Learned estimates of DFT results for materials that may not exist (not calculations).

| Crystal | Symmetry | Case | Functional | Remark | Result |
|---|---|---|---|---|---|
| BaCoWO6 | P312 | - | ML-r2SCAN+U | - | predicted band gap 1.65 eV |
| monoclinic PaFe₄Co₃Si₃Ge₂ (012) surface | #6 | - | ML-r2SCAN | - | surface formation energy 1.76 J m-2 |
| P4/nmm InBi(001) on P-4m2 AlGaAs2(112) [zincblende (110)] | - | - | ML-r2SCAN+rVV10 | this method failed a lab check | W_sep 0.36 J m-2 |
| orthorhombic Li₂In₂AlGe₂As | #44 | vacant As site (Va(As)) | ML-DD-RSH-CAM | further charges may be stable | (0/+) defect level above the top of the valence band 0.45 eV |